Estimated by a model fitted to DFT

Q: What does ML-HSE06 give for a complex of a single N interstitial and Ga at a site normally held by O at nearest-neighbour separation in monoclinic ZrO2 (remark: shallow levels aren't counted)?
A: The transition level above valence band (+1/0) is 2.95 eV.

Q: What does estimated HSE06 give for a single Cu atom replacing Hf immediately neighbouring Ag at a site normally held by Hf in polar orthorhombic HfO2?
A: The binding energy (attraction positive) for Ag_Hf(-3) + Cu_Hf(-2) → Ag_Hf–Cu_Hf(-5) is -0.36 eV.

Q: What does surrogate HSE06 give for a complex of Cu substituting for Al and a N atom at an interstitial site in α-Al2O3?
A: The binding energy (positive if they attract) (Cu_Al(-1) + N_i(+2) → Cu_Al–N_i(+1)) is 1.94 eV.

Q: What does surrogate HSE06 give for an extra Cu atom between lattice sites as a nearest neighbour of interstitial Cr in silicon?
A: The binding energy (Fermi level at the conduction band's bottom) is 0.66 eV.

Task: estimate the estimated r2SCAN result for Ta interstitial [+5] in SiC (3C).
Answer: long-range migration barrier 3.19 eV

Q: What does surrogate HSE06 give for interstitial Si carrying total charge 0 in Ga2O3 (β-phase)?
A: The migration barrier is 0.63 eV.

Q: What does ML-HSE06 give for the Br_N-V_Al complex in wurtzite AlN (remark: shallow levels aren't counted)?
A: The (-2/-3) level measured from the valence band maximum is 5.57 eV.

Task: estimate the surrogate HSE06 result for strontium replacing a silicon atom next to an oxygen atom at an interstitial site in α-quartz SiO2.
Answer: binding energy (positive if they attract) (Fermi level at the valence band's top) 1.98 eV